Compound; Method; Remark; Work of separation (WoS) [J m-2]
P63/mmc MnTe(11-20) on I41/a ZrGeO4(001); ML-r2SCAN+rVV10; this method failed a lab check; 0.52
Fm3̄m KBr(100)/Fm3̄m CaO(100) interface; ML-r2SCAN+rVV10; this method failed a lab check; 0.28
Fm3̄m ThO₂(111)/I4/mmm Ba₂ZnN₂(001) interface, fit 2; ML-r2SCAN+rVV10; this method failed a lab check; 0.44
Fm-3m KF(100) on I4/mcm TiSb2(110); ML-r2SCAN+rVV10; this method failed a lab check; 0.37